Estimated by a model fitted to DFT

[estimated r2SCAN+rVV10] Sb2Te(0001)/SrPd2(110): separation work = 1.7 J/m2
[estimated r2SCAN+rVV10] Mg(0001) on a PtSi(011) substrate (remark: this method has passed no lab check, and failed one on pairs that react): ideal work of separation (W_sep) = 2 J/m2
[estimated r2SCAN+rVV10] Tb(10-10)/TiSb2(110): separation work = 2.7 J/m2
[estimated r2SCAN+rVV10] Ti3AlC2(0001)/ScPd3(100): separation work = 4.5 J/m2
[estimated r2SCAN+rVV10] TaB(001)/IrO2(100): separation work = 4.9 J/m2
[estimated r2SCAN+rVV10] Pd4Se(110)/Mn3Ga(001): separation work = 3.8 J/m2
[estimated r2SCAN+rVV10] Cmcm CaPtO3(110) on F-43m BN(110): separation work = 2.2 J/m2
[estimated r2SCAN+rVV10] HoNiSb(110)/ZrS3(001): separation work = 1.2 J/m2
[estimated r2SCAN+rVV10] TiRu(100)/LiZn(100): separation work = 3.8 J/m2
[estimated r2SCAN+rVV10] Ir(111)/hexagonal CdS(11-20) (remark: this method failed a lab check: work of separation): separation work = 1.7 J/m2
[estimated r2SCAN+rVV10] TaSb2(001)/Au(111): separation work = 2.6 J/m2
[estimated r2SCAN+rVV10] Sr3GeO(010)/SiO2(001) (P41212): separation work = 3.2 J/m2
[estimated r2SCAN+rVV10] Pm-3m HfRu(110) on Pm-3m CsHgF3(110) (remark: this method failed a lab check: work of separation): separation work = 3.4 J/m2
[estimated r2SCAN+rVV10] Ta2Se(001)/MgBr2(0001) (remark: this method failed a lab check: work of separation): separation work = 0.3 J/m2
[estimated r2SCAN+rVV10] Nb4AlC3(0001)/GaSb(110) (remark: this method failed a lab check: work of separation): separation work = 2.5 J/m2
[estimated r2SCAN+rVV10] Ca(111) on a TiAl-terminated Ti3AlN(111) substrate (remark: this method has passed no lab check, and failed one on pairs that react): ideal work of separation (W_sep) = 2.1 J/m2
[estimated r2SCAN+rVV10] P212121 BaGeO3(001) on P63mc InN(11-20): separation work = 0.8 J/m2
[estimated r2SCAN+rVV10] Fe3C(110)/HgIn(10-14): separation work = 1.8 J/m2
[estimated r2SCAN+rVV10] Ni3C(01-12)/NbGa3(101): separation work = 4.1 J/m2
[estimated r2SCAN+rVV10] VTc(100)/MgBe2N2(0001) (remark: this method failed a lab check: work of separation): separation work = 2 J/m2
[estimated r2SCAN+rVV10] NbAs(101)/PtTe2(0001): separation work = 1 J/m2
[estimated r2SCAN+rVV10] V3Sb(110)/Ti3AlN(110): separation work = 5.4 J/m2
[estimated r2SCAN+rVV10] Au(111)/Nb3Sn(111): separation work = 3.3 J/m2
[estimated r2SCAN+rVV10] Ir(111)/Li(110): separation work = 3.2 J/m2